Estimates, from a fitted model

# ML-estimated temperature of fusion [K]; ML-estimated thermal conductivity κ [W/(m K)]
TiSb₂Ge: 1122 16.3
YbLa: 1145 15.4
YSi₄: 1282 21.5
Pt2NiSb: 1396 16.9
GdPt5: 2229 25.7
La₃Mn₂Br₁₃: 884 0.71
cubic BO (boron monoxide) (space group Fm3̄m): 1131 58
BiIn₄Au₂: 613 24.4
SrS₁₁: 495 1.16
BaCu2S5: 1061 0.98
K6Ca3Si3AsCl21: 699 0.60
F2 (space group P63/mmc): 76.5 2.47
Pd₁₅Ge₂: 1486 23.0
orthorhombic GeSe₄HgPb (space group Ama2): 893 0.414
Cs₂TmHgI₇: 818 0.266
K₂Si₂SnS₆: 970 1.03
Mg₂SnSe₄: 1243 1.33
NaH4F5: 314 2.56
PF₃ (phosphorus trifluoride): 184 1.72
RuC: 2108 73
ClF: 176 1.77
Cr0.01Sn0.99O2: 2172 76
Sr₂BHN₂: 1371 3.46
Sm₂₆In₉Os₈: 1269 0.95